Task: estimate the ML-r2SCAN with HSE06's shift result for a-(SiO2)0.583(BaO)0.375(B2O3)0.042 (remark: a learned potential made the glass; this method failed a lab check).
Answer: predicted optical gap E_opt from Tauc extrapolation 6.14 eV

Task: estimate the ML-r2SCAN with HSE06's shift result for a-(Nb2O5)0.658(WO3)0.246(Ga2O3)0.096 (remark: a learned potential made the glass; this method failed a lab check).
Answer: predicted optical gap E_opt from Tauc extrapolation 4.11 eV